Calculated results with some random noise added

1. monoclinic HfO2, fluorine replacing an oxygen atom paired with a V_Hf vacancy: approximate HSE06 (remark: the host may rearrange around F_O–v_Hf(0); the host may rearrange around v_Hf(0)) neutral-state association energy 4.33 eV
2. 3C-GaP, Si_Ga-Si_Ga pair: approximate HSE06 binding energy of the +2 complex -0.33 eV
3. monoclinic ZrO2 (P21/c), Ga on the Zr site paired with a Hf atom occupying a Zr site: approximate HSE06 (remark: the host may rearrange around Ga_Zr–Hf_Zr(+2); the host may rearrange around Ga_Zr(+2)) association energy for Ga_Zr(+2) + Hf_Zr(0) → Ga_Zr–Hf_Zr(+2) 0.26 eV
4. 4H-SiC, nearest-neighbour pair of an extra O atom between lattice sites and an empty Si lattice site: approximate HSE06 (remark: v_Si–O_i(0) can rearrange into a lower defect; v_Si–O_i can rearrange into a lower defect; v_Si can rearrange into a lower defect) pair binding energy (v_Si(0) + O_i(0) → v_Si–O_i(0)) 3.42 eV
5. wurtzite GaN (P63mc), As on N's site next to Sc on Ga's site: approximate HSE06 binding energy for As_N(0) + Sc_Ga(0) → As_N–Sc_Ga(0) -0.18 eV
6. alpha-Al2O3, C atom occupying an Al site next to a Cl atom occupying an O site: approximate HSE06 (remark: C_Al–Cl_O can rearrange into a lower defect) binding energy (positive if they attract) (C_Al(0) + Cl_O(+1) → C_Al–Cl_O(+1)) 1.56 eV
7. zinc-blende GaAs, nearest-neighbor pair of a V_Ga vacancy and Mg in place of one Ga atom: approximate HSE06 (remark: Mg_Ga–v_Ga can rearrange into a lower defect; v_Ga can rearrange into a lower defect) binding energy of the complex formed via Mg_Ga(-1) + v_Ga(-1) → Mg_Ga–v_Ga(-2) 0.08 eV